Surrogate-model predictions for real and hypothetical materials:

ML-r2SCAN+D3 predicts that non-crystalline As51Se14S35 (remark: a learned potential made the glass) has a formation energy per atom of -0.02 eV per atom.

ML-r2SCAN predicts that amorphous As85Ta9Al6 oxynitride with 35% N (remark: a learned potential made the glass) has a formation energy per atom of -1.44 eV per atom.

ML-r2SCAN+D3 predicts that non-crystalline As29Si11Te60 (remark: a learned potential made the glass) has a formation energy per atom of 0.09 eV per atom.

ML-r2SCAN gives non-crystalline 25.2Ta2O5-37.8SiO2-14.7Y2O3-22.4TiO2 (mol%) (remark: a learned potential made the glass) a formation energy per atom of -3.12 eV per atom.

ML-r2SCAN+D3 gives non-crystalline Sb8Si12Te66Se14 (remark: a learned potential made the glass) a formation energy per atom of 0.00 eV per atom.

ML-r2SCAN gives amorphous Si58Al42 oxynitride with 40% N (remark: a learned potential made the glass) a formation energy per atom of -2.17 eV per atom.

ML-r2SCAN predicts that amorphous Al45Mg45Si10 oxide (remark: a learned potential made the glass) has a formation energy per atom of -2.99 eV per atom.

ML-r2SCAN predicts that non-crystalline 97SiO2-3SrO (mol%) (remark: a learned potential made the glass) has a formation energy per atom of -2.93 eV per atom.

ML-r2SCAN gives non-crystalline Sr0.58Si0.42O0.964N0.304 (remark: a learned potential made the glass) a formation energy per atom of -2.67 eV per atom.

ML-r2SCAN+D3 gives non-crystalline As20Al19Te37Ga24 (remark: a learned potential made the glass) a formation energy per atom of -0.38 eV per atom.

ML-r2SCAN gives non-crystalline 37.1Y2O3-41.4SiO2-15.7MgO-5.7La2O3 (mol%) (remark: a learned potential made the glass) a formation energy per atom of -3.47 eV per atom.

ML-r2SCAN gives non-crystalline La0.71Si0.29O1.501N0.096 (remark: a learned potential made the glass) a formation energy per atom of -3.35 eV per atom.

ML-r2SCAN+D3 gives non-crystalline Sr30Si25Se34Te11 (remark: a learned potential made the glass) a formation energy per atom of -1.08 eV per atom.

ML-r2SCAN+D3 gives non-crystalline Ga26Ge22As6Te34Se12 (remark: a learned potential made the glass) a formation energy per atom of -0.18 eV per atom.

ML-r2SCAN gives amorphous Si51Al37Ta12 oxide (remark: a learned potential made the glass) a formation energy per atom of -2.97 eV per atom.

ML-r2SCAN gives non-crystalline 39.1La2O3-34.8Al2O3-26.1GeO2 (mol%) (remark: a learned potential made the glass) a formation energy per atom of -3.25 eV per atom.

ML-r2SCAN gives non-crystalline Si0.69Al0.31O1.187N0.439 (remark: a learned potential made the glass) a formation energy per atom of -2.38 eV per atom.

ML-r2SCAN predicts that non-crystalline Si0.57Al0.43O1.254N0.354 (remark: a learned potential made the glass) has a formation energy per atom of -2.51 eV per atom.

ML-r2SCAN+D3 predicts that non-crystalline As18Ga15Te67 (remark: a learned potential made the glass) has a formation energy per atom of -0.03 eV per atom.

ML-r2SCAN predicts that non-crystalline Mg0.69Ga0.31O1.054N0.067 (remark: a learned potential made the glass) has a formation energy per atom of -2.44 eV per atom.

ML-r2SCAN predicts that amorphous La55Si38Ti7 oxynitride with 36% N (remark: a learned potential made the glass) has a formation energy per atom of -2.67 eV per atom.

ML-r2SCAN+D3 gives non-crystalline Si12Sb6Te82 (remark: a learned potential made the glass) a formation energy per atom of 0.07 eV per atom.

ML-r2SCAN+D3 gives non-crystalline Ga25Ge6Te37Se32 (remark: a learned potential made the glass) a formation energy per atom of -0.26 eV per atom.

ML-r2SCAN+D3 predicts that non-crystalline Si17Ge3Se74S6 (remark: a learned potential made the glass) has a formation energy per atom of -0.19 eV per atom.